| Crystal | Symmetry | Theory | Estimated band gap [eV] |
|---|---|---|---|
| InBrF2 | C2/m | ML-HSE06 hybrid DFT | 3.79 |
| In₂Ge₂Se₃S | No. 5 | ML-HSEsol | 1.02 |
| CuTa3O8 | P-62m | ML-HSE06 hybrid DFT | 2.46 |
| BeS | No. 186 | ML-G0W0 with spin-orbit coupling | 5.26 |
| LiCrGaSiS4 | I-4 | ML-HSE06 hybrid DFT | 1.93 |
| NaCr3Nb3O12 | P1 | ML-HSE06 hybrid DFT | 1.67 |
| MgFe₃N₂O₁₀ | No. 15 | ML-HSEsol | 3.13 |
| Mg3Zr2TeN2O7 | Cmcm | ML-HSE06 hybrid DFT | 3.18 |
| CsPa2V9Mo3O34 | P-3 | ML-HSE06 hybrid DFT | 0.94 |
| Na2YbWO4(AsO4) | Ibca | ML-HSE06 hybrid DFT | 5.05 |
| Bi2TeSeS | P2/m | ML-HSE06 hybrid DFT | 0.99 |
| Cs₂Cu₂CdBr₆ | No. 12 | ML-HSE06 hybrid DFT | 2.48 |